Surrogate-model predictions for materials that may not exist (not simulated directly).

ML-r²SCAN gives the (101) surface of Zr2Pd2InSb (space group I-42d) (from the bulk band edges) an IP of 4.20 eV.

ML-r2SCAN+rVV10 predicts that a film of Os(0001) on RuB2(110) (remark: this method failed a lab check) has a work of separation W_sep of 4.79 J m-2.

an ML model of a dielectric-dependent hybrid + spin-orbit coupling predicts that the BiAlxSc1−xO3 (x = 0.5)/AgNbO3 interface, (001) orientation, at the in-plane lattice constant of LaAl0.5Ga0.5O3 (remark: this method failed a lab check) has a ΔE_v (BiAl0.5Sc0.5O3 relative to AgNbO3) of -0.11 eV.

ML-r²SCAN predicts that K3BiO4 (space group I4/mmm) has an electron effective mass of 0.56 m_0.